Estimates, from a fitted model

ML-estimated thermal conductivity κ [W/(m K)]
SiS0.05Te1.95O6 2.62
GePbSe2 0.69
Cu3NbS3.42Se0.58 2.82
NaGaGe3O8 2.90
cubic CaNiSb (No. 216) 23.3
cubic Cd2Si (No. 225) 10.5
Ge0.44Sn0.56S 0.95
MnBaSe3 0.78
cubic Cd0.81Mn0.19Te (No. 216) 1.87
HfVAs 9.1
AsTl3O3 0.77
Lu10Ga2RuS20 1.69
Ti0.75Zr0.25IN 4.27
Ca3Zn2As4 1.92
Sc0.13Ho1.87Si2O7 4.04
HfLuNi 10.9
InCrS3 2.02
CuCr1.79Sn0.21S4 1.96
Mg2Sn0.7Ge0.3 3.81
LiBiSeO 1.07
SiFeAs 8.4
cubic Zr1.12Ir0.294Co0.686Sb0.9 (No. 216) 8.5
Sc0.02Al0.98N 46.6
NaI0.02Cl0.98 4.71
Cd0.86Be0.14Te 1.67
Cs(NiS)2 3.60
CsLaI4 0.461
Sr0.7Ca0.3F2 3.68
Pd1.6C14.4H22NO3 (P-1) 2.77
Mg3Al2GeTeO11 3.11
PBi3O6 1.35
Zn0.73Mg0.27Se 4.75